Li4Ge3SbTeS3 [C2] was studied in ML-DFT-HSE06 (remark: without LO-TO splitting), where its maximum zone-center phonon frequency (no LO-TO splitting) equals 414 1/cm.

Within ML-DFT-HSE06, TcCdO4F [C2/m] is found to have an estimated energy gap of 4.46 eV.

Within ML-DFT-r2SCAN, SnZn3Sr4O9 [Pm-3n] (calculated at 300 K) is found to have a lattice thermal conductivity without isotope scattering of 2.63 W/m-K.

Within ML-DFT-r2SCAN, a-Ti-Fe-Cu-Si (28 at.% Fe, 20 at.% Cu and 8 at.% Si, balance Ti) (remark: a learned potential made the glass) is found to have a mass density of 6.09 g/cc.

Within ML-r2SCAN+rVV10, Fm-3m Au(110) on Fm-3m SrF2(111) (remark: this method failed a lab check) is found to have a work of separation of 0.51 J m⁻².

Within ML-DFT-HSE06, BeCd3O4 [I-42m] is found to have an enthalpy of formation of -1.41 eV/atom.

Within ML-r2SCAN+rVV10, BL RhBr3 (remark: this method failed a lab check) is found to have a work of separation of 0.227 J m⁻².

Within ML-r2SCAN+U and HSE06, PbTiMnO6 [C2/m] is found to have a static k value of 30.7.

Within ML-DFT-r2SCAN, NiMoHf2 [Fm-3m] is found to have a bare plasma frequency ω_pl of 3.58 eV.

Within ML-DFT-r2SCAN, NiTl on amorphous HfO2 with 4.5 O/nm² between them (remark: a learned potential made the glass) is found to have a W_sep (unrelaxed) of 1.68 J m⁻².

Sn6CoLi2GeO14 [Pmm2] was studied in ML-DFT-HSE06, where its high-frequency dielectric constant equals 4.11.

CsAg2VSeS3 [Ama2] was studied in ML-DD-RSH-CAM with spin-orbit coupling, where its estimated energy gap equals 2.59 eV.

the monolayer MoTe2/Hf(10-10) interface was studied in ML-r2SCAN+rVV10 with HSE06 band edges (remark: this method failed a lab check), where its E_c − E_F at the interface equals 0.73 eV.

Within ML-PBEsol + spin-orbit coupling, BaCu2S4 [P42/mnm] is found to have a resistivity ρ at 300 K of 74 μΩ cm.

a ZrCr2/Ge(001) stack was studied in ML-DFT-r2SCAN, where its interfacial energy equals -0.11 J m⁻².

the interface of Si0.8125Ge0.15625Sn0.03125 with SiGe (Ge content 3.125%), (001) orientation, at the in-plane lattice constant of Ge was studied in ML-HSE06 + spin-orbit coupling (remark: this method failed a lab check), where its CBM of the second layer relative to the first layer equals -0.16 eV.

Within ML-DFT-r2SCAN, CaSn3GePt(112) surface [Immm] is found to have an electron work function of 3.99 eV.

a film of α-SrBr2(001) on pyrite-type PdAs2(100) was studied in ML-r2SCAN+rVV10 (remark: this method failed a lab check), where its work of separation equals 0.42 J m⁻².

Within ML-r2SCAN+rVV10, melt-quenched amorphous silicon aluminum phosphorus oxide (Al/(Si+Al+P) = 0.35, P/(Si+Al+P) = 0.19) (remark: a learned potential made the glass) is found to have a formation energy of -2.90 eV/atom.

I_O in Al14Ca11O32 [C2] was studied in ML-DFT-HSE06 (remark: further charges may be stable), where its trap level E_t − E_v (0/+) equals 4.24 eV.

ErCsO2(110) surface [I-42d] was studied in ML-DFT-r2SCAN, where its γ_surf equals 0.81 J m⁻².

Within ML-r2SCAN with HSE06 band edges, K_i in KLiO [I4/mmm] (remark: further charges may be stable) is found to have a trap level E_t − E_v (0/+) of 4.22 eV.

Within ML-DFT-HSE06, MgF2 [Pbcn] is found to have a high-frequency dielectric constant of 1.94.

Within ML-r2SCAN+rVV10 with HSE06 band edges, Ia-3d Gd3Ga5O12(110) on Pnma YF3(010) (remark: 4f levels left out) is found to have a VBM of the film relative to the substrate of 2.77 eV.